Surrogate-model predictions

| crystal | symmetry | system | method | remark | result |
|---|---|---|---|---|---|
| alpha-Al2O3 | - | Ge on Al's site next to interstitial Cu | ML-estimated HSE06 | shallow levels aren't counted | E(+4/+3) − E_VBM 0.25 eV |
| monoclinic HfO2 | - | Ta_Hf-W_Hf complex | surrogate HSE06 | shallow levels aren't counted | transition level above valence band (+3/+2) 2.63 eV |
| diamond cubic Si | Fd-3m | extra Li atom between lattice sites adjacent to the Te_Si substitutional defect | surrogate HSE06 | shallow levels aren't counted | energy of the +3/+2 transition above the valence band top 0.23 eV |
| 4H-SiC | - | Al on the Si sublattice in the first coordination shell of one N atom in an interstitial position | ML-HSE06 | shallow levels aren't counted | 0/-1 level, VBM-referenced 1.71 eV |
| diamond | - | Mg_C substitutional defect as a nearest neighbour of the Bi-on-C substitution | estimated HSE06 | shallow levels aren't counted | E(+1/0) − E_VBM 2.99 eV |
| low quartz (SiO2) | - | O on Si's site next to Y on Si's site | surrogate HSE06 | shallow levels aren't counted | E(+2/+1) − E_VBM 0.36 eV |
| monoclinic ZrO2 | - | Re on the Zr sublattice and Nb occupying one Zr site side by side | ML-HSE06 | shallow levels aren't counted | transition level above valence band (+1/0) 3.76 eV |